# Approximate values from a learned model for materials that may not exist

formula; functional; remark; total dielectric constant (electronic + ionic)
amorphous silicon calcium oxynitride (Si0.61Ca0.39O0.707N0.602); ML-r2SCAN; a learned potential made the glass; 10.2
a-In0.41Hf0.26Al0.19Zr0.14O1.7; ML-r2SCAN; a learned potential made the glass; 16.7
a-Bi0.53Zr0.4Te0.07O1.73; ML-r2SCAN; a learned potential made the glass; 24.3
amorphous Sb61Zn23Ge16 oxide; ML-r2SCAN; a learned potential made the glass; 13.6
a-Ti0.71In0.2Hf0.09O1.9; ML-r2SCAN; a learned potential made the glass; 26.7
a-Te0.53In0.32Se0.15; ML-r2SCAN; a learned potential made the glass; 22.8
a-Hf0.86Ti0.08Ta0.06Ox; ML-r2SCAN; a learned potential made the glass; 19.8
amorphous hafnium germanium tantalum oxynitride (Hf0.58Ge0.3Ta0.12O0.824N0.824); ML-r2SCAN; a learned potential made the glass; 20.5
a-Ta0.45Zr0.42Al0.13O2.16; ML-r2SCAN; a learned potential made the glass; 19.0
amorphous K53Ta39S8 oxide; ML-r2SCAN; a learned potential made the glass; 10.3
a-Ta0.51Al0.25Zr0.24O2.13; ML-r2SCAN; a learned potential made the glass; 16.6
amorphous Ga77Zr15In8 oxide; ML-r2SCAN; a learned potential made the glass; 13.2
a-Zn0.44Sn0.42Si0.14O1.56; ML-r2SCAN; a learned potential made the glass; 12.8
amorphous silicon zirconium oxynitride (Si0.75Zr0.25O0.959N0.694); ML-r2SCAN; a learned potential made the glass; 9.6
amorphous Hf43La28K24Si5 oxide; ML-r2SCAN; a learned potential made the glass; 16.6
amorphous silicon aluminum oxynitride (Si0.88Al0.12O1.663N0.185); ML-r2SCAN; a learned potential made the glass; 4.48
amorphous silicon aluminum oxynitride (Si0.7Al0.3O1.255N0.396); ML-r2SCAN; a learned potential made the glass; 6.08
amorphous Si68K32 oxide; ML-r2SCAN; a learned potential made the glass; 5.57
amorphous W65N15H20 at 2.211 g/cm³; ML-r2SCAN; a learned potential made the glass; 16.5
amorphous Sb65B28Ge7 oxide; ML-r2SCAN; a learned potential made the glass; 12.2
a-Ta0.38B0.33Hf0.29O2.02; ML-r2SCAN; a learned potential made the glass; 12.8
a-Se0.56Te0.21P0.15Ge0.08; ML-r2SCAN; a learned potential made the glass; 13.7
a-Zn0.4W0.33Si0.15Ge0.12O1.93; ML-r2SCAN; a learned potential made the glass; 9.3
a-Te0.82Zn0.13Ge0.05Ox; ML-r2SCAN; a learned potential made the glass; 20.4
amorphous gallium oxynitride (GaO0.6N0.6); ML-r2SCAN; a learned potential made the glass; 12.5
amorphous Si56Ti20Zn15Ni9 oxide; ML-r2SCAN; a learned potential made the glass; 7.34
a-Se0.92Si0.08; ML-r2SCAN; a learned potential made the glass; 7.48
a-Ge0.71Mg0.29O1.71; ML-r2SCAN; a learned potential made the glass; 8.3
amorphous germanium oxynitride (GeO1.854N0.098); ML-r2SCAN; a learned potential made the glass; 6.13
a-Ta0.69H0.31 (ρ = 2.272 g/cm³); ML-r2SCAN; a learned potential made the glass; 17.2
amorphous aluminum zirconium oxynitride (Al0.82Zr0.18O1.32N0.18); ML-r2SCAN; a learned potential made the glass; 11.5
amorphous Ge27Ga33Se40; ML-r2SCAN; a learned potential made the glass; 15.8